Neural-network predictions for known or invented materials (not first-principles results):

Within ML-hybrid DFT (HSE06), As2 O8 Sr1 Zr1 (1 1 2) in No. 119 (from the bulk band edges) is found to have a valence band maximum below the vacuum level of 8.18 eV.
Within ML-DFT (r2SCAN), Ta3ZnGa6Mo3 in Amm2 is found to have a shear modulus G of 95 GPa.
non-crystalline Te0.8Ge0.13As0.07 was studied in ML-r2SCAN with HSE06's shift (remark: a learned potential made the glass; this method failed a lab check), where its estimated Tauc-plot optical bandgap equals 0.60 eV.
Cu7 La1 O48 Pt16 Zn8 in No. 65 was studied in ML-DFT (r2SCAN), where its shear modulus G equals 64 GPa.
Within ML-HSE06 + SOC, the In0.5Ga0.5As/In0.3125Al0.3125Ga0.375P heterojunction, (110) orientation, at the in-plane lattice constant of GaAs (remark: this method failed a lab check) is found to have a conduction-band edge of In0.3125Al0.3125Ga0.375P above that of In0.5Ga0.5As of 0.53 eV.
amorphous Zn58Sb27Al15 oxide was studied in ML-r2SCAN+rVV10 (remark: a learned potential made the glass), where its formation energy per atom equals -1.85 eV/atom.
O4 Te1 Ti1 (1 1 0) in No. 13 was studied in an ML model of the study of adsorption in HSE06 (starting from r2SCAN's structures), where its ΔE_O* (HSE06) equals 3.24 eV.
I-42d SiO2(110) on I-42d AgGaS2(101) was studied in ML-r2SCAN+rVV10 with HSE06 band edges, where its valence-band edge of SiO2 above that of AgGaS2 equals -3.42 eV.